These calculated values have been blurred a little, so none is exact

{"formula": "monoclinic HfO2", "case": "substitutional La on the Hf sublattice paired with a Sn atom occupying a Hf site", "xc": "approximate HSE06", "fixed-charge binding energy for La_Hf(-1) + Sn_Hf(0) → La_Hf–Sn_Hf(-1) [eV]": 0.37}